Approximate values from a learned model.

| crystal | theory | remark | work of separation W_sep [J/m²] |
|---|---|---|---|
| R3̄m Bi₂GeTe₄(0001) covered by Pm3̄m Sr₃BiN(110) | ML-r²SCAN+rVV10 | this method failed a lab check | 0.60 |
| Ibam SiS2(010) on F-43m CdTe(111)A, fit 2 | ML-r²SCAN+rVV10 | this method failed a lab check | 0.19 |
| F4̄3m InSb(110) covered by P4bm Ba₂TiSi₂O₈(110) | ML-r²SCAN+rVV10 | this method failed a lab check | 0.52 |
| P63/mmc Zr(10-11) on Aea2 Si2CN4(100) | ML-r²SCAN+rVV10 | this method failed a lab check | 2.77 |
| Cmcm YSi(001) on F-43m AlSb(100), fit 4 | ML-r²SCAN+rVV10 | this method failed a lab check | 1.52 |
| Fd3̄m Si(110) covered by P2₁/m TiS₃(001), lattice match 2 | ML-r²SCAN+rVV10 | this method failed a lab check | 1.10 |
| I4/mcm Ta₅Ge₃(110) covered by Fm3̄m Al(100) | ML-r²SCAN+rVV10 | this method failed a lab check | 3.51 |
| P4/nmm Ba₂OTe(001) covered by Fm3̄m MgO(100) | ML-r²SCAN+rVV10 | this method failed a lab check | 0.36 |
| P4̄m2 AlInAs₂(100) [zincblende (110)] covered by Fm3̄m TiN(100) | ML-r²SCAN+rVV10 | this method failed a lab check | 0.80 |
| P4₂/mnm NiF₂(100) covered by Fd3̄m TiW(110) [bcc (110)] | ML-r²SCAN+rVV10 | this method failed a lab check | 2.34 |
| Pnma BaCu₂S₂(100) covered by I4/m Ba₂CaWO₆(001) | ML-r²SCAN+rVV10 | this method failed a lab check | 1.46 |
| P6₃mc ZnO(101̄0) covered by P4₂/mmc PtS(001) | ML-r²SCAN+rVV10 | this method failed a lab check | 0.98 |